# Neural-network predictions for known or invented materials

Formula & Symmetry & Case & Functional & Remark & EA [eV] \\
\hline
TiZr$_3$O$_8$(112) slab & I$\bar{4}$2m & from the bulk band edges & ML-HSE & - & 3.21 \\
Ag$_4$ZnGeF$_{10}$(100) slab & P1 & from the bulk band edges & ML-r²SCAN & - & 5.44 \\
W$_2$Si$_5$(100) slab & P2$_1$ & from the bulk band edges & ML-r²SCAN & - & 4.27 \\
Ag3SmP2Se8 & P21 & (101) surface, from the bulk band edges & ML-r²SCAN+rVV10 & 4f levels left out & 4.19 \\
VSrTlO$_4$(001) slab & Pnma & from the bulk band edges & ML-HSE & - & 1.33 \\
RbFeCr$_2$O$_8$(11$\bar{3}$) slab & C2/m & from the bulk band edges & ML-r²SCAN+U & - & 5.79 \\
Ti$_2$Ba$_3$O$_7$(112) slab & I4/mmm & from the bulk band edges & ML-HSE & - & 2.28 \\
Cu2CdGeSeS3 & Cm & (11-1) surface, from the bulk band edges & ML-r²SCAN & - & 4.75 \\
Sr$_5$BaO$_6$(131) slab & C2/m & from the bulk band edges & ML-HSE & - & 0.01 \\
SrBS$_2$(010) slab & C2/m & from the bulk band edges & ML-HSE & - & 2.68 \\
CdK$_4$Sb$_2$(11$\bar{2}$3) slab & R$\bar{3}$m & from the bulk band edges & ML-HSE & - & 1.50 \\
C$_2$Ag$_6$CdO$_6$(100) slab & P2$_1$/c & from the bulk band edges & ML-HSE & - & 4.18 \\
HgCaF$_4$(103) slab & I4/mcm & from the bulk band edges & ML-r²SCAN & - & 4.91 \\
tin(IV) oxide(10$\bar{1}$7) slab & R$\bar{3}$m & from the bulk band edges & ML-HSE & - & 5.74 \\
CsMgCO$_3$F(11$\bar{2}$1) slab & P$\bar{6}$2m & from the bulk band edges & ML-r²SCAN & - & 0.67 \\
CdS$_2$(010) slab & Pnnm & from the bulk band edges & ML-HSE & - & 3.71 \\
nickel(II) pyrovanadate(100) slab & C2/c & from the bulk band edges & ML-HSE & - & 5.49 \\
Mg2Zn2Cu8Sn4WS18 & P-42m & (102) surface, from the bulk band edges & ML-r²SCAN & - & 4.78 \\
SrBiO$_4$B(100) slab & Pnma & from the bulk band edges & ML-HSE & - & 2.00 \\
CsDyCdS3 & P32 & (11-28) surface, from the bulk band edges & ML-HSE & 4f levels left out & 2.21 \\
Al$_2$AsP(001) slab & I$\bar{4}$2d & from the bulk band edges & ML-HSE & - & 3.81 \\
cadmium aluminum selenide(110) slab & I$\bar{4}$ & from the bulk band edges & ML-r²SCAN & - & 4.25 \\
CoCuPb$_3$O$_6$(31$\bar{1}$) slab & C2/c & from the bulk band edges & ML-HSE & - & 3.57 \\
lanthanum oxide fluoride(11$\bar{1}$) slab & P2$_1$/c & from the bulk band edges & ML-r²SCAN & - & 0.82 \\
SbSe$_2$H(001) slab & Pnma & from the bulk band edges & ML-HSE & - & 3.82 \\
magnesium metagermanate(010) slab & C2/c & from the bulk band edges & ML-r²SCAN & - & 3.73 \\
VSrSiO$_4$(100) slab & P2$_1$ & from the bulk band edges & ML-HSE & - & -0.02 \\
UAgCsTe$_3$(110) slab & Cmcm & from the bulk band edges & ML-r²SCAN & - & 3.79 \\
Cd2Sn2SbAs3 & C2 & (100) surface, from the bulk band edges & ML-HSE & - & 4.71 \\
HfGe$_2$O$_6$(110) slab & C2/c & from the bulk band edges & ML-r²SCAN & - & 3.13 \\
PtMg$_2$Sr$_2$K$_{12}$O$_{12}$(201) slab & C2/m & from the bulk band edges & ML-r²SCAN & - & 0.68 \\
Al$_2$CuAuSe$_4$(102) slab & I$\bar{4}$ & from the bulk band edges & ML-HSE & - & 4.19 \\